Surrogate-model predictions

crystal, method, remark, ideal work of separation [J/m²]
Pnma Pt2Ge3(201) on Pnma NiGe(011), surrogate r²SCAN+rVV10, -, 2.05
TaO2(101)/CuAl2(101) interface, surrogate r²SCAN+rVV10, -, 1.48
NaInS2(10-14)/ScF3(110) interface, surrogate r²SCAN+rVV10, -, 0.43
ThTe(110)/ZrMo2(100) interface, surrogate r²SCAN+rVV10, -, 2.85
I4/mcm Mo5Si3(110) on Pm-3m YbHg(111), surrogate r²SCAN+rVV10, -, 2.4
Ru(10-11)/Ca2Al2O5(110) interface, surrogate r²SCAN+rVV10, this method failed a lab check: work of separation, 1.54
TiAl(001)/ScN(100) interface, surrogate r²SCAN+rVV10, this method failed a lab check: work of separation, 2.55
Nb2GaC(0001)/AgBr(111) interface, surrogate r²SCAN+rVV10, this method failed a lab check: work of separation, 2.24
In(101) deposited on RuO2(101), surrogate r²SCAN+rVV10, "this method has passed no lab check, and failed one on pairs that react", 1.58
NaYS2(0001)/Li2S(111) interface, surrogate r²SCAN+rVV10, -, 0.69
NdAlO3(01-12)/ZnGeP2(100) interface, surrogate r²SCAN+rVV10, -, 1.46
KYS2(0001)/BaAgP(0001) interface, surrogate r²SCAN+rVV10, -, 1.27
Cu3Au(111) deposited on Y2Si2O7(110), surrogate r²SCAN+rVV10, this method failed a lab check: a work of adhesion's change between two substrates, 0.94
FePd(001)/NbIr3(100) interface, surrogate r²SCAN+rVV10, -, 6.5
Pd(111)/Fe3Al2Si4(010) interface, surrogate r²SCAN+rVV10, -, 4.35
WB(001)/NaScO2(0001) interface, surrogate r²SCAN+rVV10, this method failed a lab check: work of separation, 0.67